Rough figures, taken from calculations and perturbed at random.

System: PtSe2 on Bi2Te2Se; functional: approximate r²SCAN+rVV10 with HSE06 band edges; electron barrier from the lower sheet into the upper: about 1.19 eV.
In the approximate r²SCAN+rVV10 with HSE06 band edges description of a gallium telluride/hafnium trisulfide van der Waals heterostructure, the electron barrier from the lower sheet into the upper is 1.24 eV.
For a MoxW1−xTe2 (x = 0.75)/tungsten disulfide van der Waals heterostructure, the electron barrier from the lower sheet into the upper expected from approximate r²SCAN+rVV10 with HSE06 band edges is about -0.08 eV.
System: a MoTeSe/CdPSe3 van der Waals heterostructure; functional: approximate r²SCAN+rVV10 with HSE06 band edges; electron barrier from the lower sheet into the upper: about 0.27 eV.
When Mo0.25W0.75S2 on PtS2 is treated with approximate r²SCAN+rVV10 with HSE06 band edges, the electron barrier from the lower sheet into the upper is about 0.59 eV.
